# Estimates from a network trained on simulations for real and hypothetical materials (not first-principles results)

crystal; space group; case; theory; remark; result
CdSe(0001)/TaNi2Ga interface; -; -; ML-r2SCAN meta-GGA; -; specific interface energy γ_i 0.63 J m⁻²
junction between β-Ga0.75Al1.25O3 and β-Al0.25In0.25Ga1.5O3 grown on β-Al0.75Ga1.25O3(−201); -; -; an ML model of a dielectric-dependent hybrid + SOC; this method failed a lab check; barrier height for holes going from β-Al1.25Ga0.75O3 to β-Al0.25In0.25Ga1.5O3 -0.47 eV
a-HfO2–Ca3Hf interface; -; -; ML-r2SCAN meta-GGA; "a learned potential made the glass; this method failed a lab check"; Φ_m,eff 3.25 eV
tetragonal intermetallic Ba3Sr2La5Zn2; I-4m2; -; ML-r2SCAN meta-GGA; -; estimated band-gap energy 0.00 eV
a-ZrO2–Sc3W interface; -; -; ML-r2SCAN meta-GGA; a learned potential made the glass; rigid work of separation 4.63 J m⁻²
orthorhombic Zn2AsN3; Cmc21; -; ML-HSE06 hybrid DFT; -; estimated band-gap energy 2.95 eV
monoclinic BaGa4Si2 (barium gallium silicide); C2/m; -; ML-DFT (PBEsol); -; shear modulus μ 30.8 GPa
orthorhombic BaCrF5 (barium chromium fluoride); P212121; (110) surface plane, from the bulk band edges; ML-HSE06 hybrid DFT; -; ionization potential 8.26 eV
SnSe2Br2 homobilayer; -; -; ML-r²SCAN+rVV10; this method failed a lab check; reversible work of separation per unit interface area 0.218 J m⁻²
TaON; C2/m; Co on Ta's site; ML-HSE06 hybrid DFT; further charges may be stable; (+/0) thermodynamic transition level above the valence band edge 0.53 eV
Rb6CrAg2Se3O16; Pnma; -; ML-HSE06 hybrid DFT; -; estimated band-gap energy 3.01 eV
Ca3Ti2Al4Ag33Mo6; C2/m; (20-1) surface; ML-r2SCAN meta-GGA; -; r2SCAN-calculated adsorption energy E_ads for NH3 -1.06 eV